Machine-learning estimates, not calculations

According to ML-predicted r2SCAN+rVV10, the Rh(110)/WP2(010) interface has an interface separation energy of 3.7 J/m^2.

At the ML-predicted r2SCAN+rVV10 level, Ce(001) on BaO(110) (rock salt structure) (remark: this method failed a lab check: a work of adhesion's change between two substrates) shows a work of interfacial separation per unit area of 1.6 J/m^2.